## GaN(000$\bar{1}$) contacted by Y$_5$Si$_3$
ML-r2SCAN meta-GGA results
areal energy density of the interface: 0.26 J m⁻²

## Zn$_{0.9375}$Mg$_{0.0625}$S$_{0.125}$Se$_{0.875}$–AlAs$_{0.4375}$P$_{0.375}$Sb$_{0.1875}$ heterointerface, coherently strained to (001)-oriented GaAs
ML-HSE06 with spin–orbit coupling results
remark: this method failed a lab check
E$_c$(AlAs$_{0.4375}$P$_{0.375}$Sb$_{0.1875}$) - E$_c$(Zn$_{0.9375}$Mg$_{0.0625}$S$_{0.125}$Se$_{0.875}$): 0.00 eV